A fitted model's guesses for known or invented materials

Ba3NdRhO6 (R-3c), O vacancy migration, ion charge: -2, path: the easiest | ML-HSE06 on a learned potential's paths | Em: 0.93 eV
ScTaO4 (P2/c), O vacancy migration, ion charge: -2, path: the easiest | ML-HSE06 on a learned potential's paths | Em: 1.17 eV